Values estimated by a neural network for known or invented materials:

When Sn2W4SbN in P-3m1 is calculated with ML-r2SCAN, quasi-harmonic to first order, the r²SCAN orientation-averaged coefficient of linear thermal expansion at 300 K is 9 ppm/K.
We ran ML-DFT-r2SCAN on a dilute Fe dopant in Sc in P6_3/mmc and found that its ΔH_sol (elemental solute reference) is 0.8 eV.
When Co2Fe4Si7Ge3 in Cmmm is calculated with ML-DFT-r2SCAN, the plasma frequency is 3.3 eV.
We ran ML-DFT-HSE06 on RhLaGe2Si in I4mm and found that its predicted bandgap energy is 0.0 eV.
We ran ML-DFT-HSE06 on Mg_Ga in GaZnON in Pca2_1 (remark: further charges may be stable) and found that its trap level Et − Ev (0/-) is 0.6 eV.
We ran ML-DFT-r2SCAN on Ca2Ta(PO4)3 in Fddd and found that its hole eff. mass is 5 m0.
We ran ML-r2SCAN+rVV10 on TaSe2Cl2 in bilayer form (remark: this method failed a lab check) and found that its interlayer separation energy is 0.23 J/m2.
We ran ML-r2SCAN+rVV10 on the Tl(0001)/HfC(001) interface (remark: this method failed a lab check) and found that its work of separation (WoS) is 1.1 J/m2.
When a MgSiN2(010) (Pna2_1)/Si2N2O(100) (Cmc2_1) heterostructure is calculated with ML-r2SCAN+rVV10 with HSE06 band edges, the ΔEv (film relative to the substrate) is 0.9 eV.
We ran ML-DFT-r2SCAN on Sb2Pd4Au4S in I4_1/a (remark: without LO-TO splitting) and found that its maximum zone-center phonon frequency (no LO-TO splitting) is 281 cm⁻¹.
We ran ML-DFT-r2SCAN on a dilute Si dopant in fcc Ge and found that its ΔH_sol (elemental solute reference) is 0.3 eV.
When Ag6Cd3Ga4Se9S3 in P-1 is calculated with ML-DFT-r2SCAN, the mean κ_lat at 300 K with no phonon–isotope scattering (r2SCAN phonon BTE) is 0.4 W/m·K.